Output of a DFT surrogate for real and hypothetical materials:

At the ML-r2SCAN level, CaSiPd<sub>2</sub>C in C2/m shows a mean sound speed of 2.91 km s⁻¹. According to ML-r2SCAN, Nb<sub>8</sub>O<sub>9</sub>N<sub>7</sub> in P1 has a mean sound speed of 4.35 km s⁻¹. According to ML-r2SCAN, strontium yttrium chromium silicide (Sr<sub>2</sub>YCr<sub>3</sub>Si<sub>3</sub>) in P4mm has a mean sound speed of 3.36 km s⁻¹. According to ML-r2SCAN, the Au-Ga compound Au<sub>3</sub>Ga in Cmce has a mean sound speed of 1.37 km s⁻¹.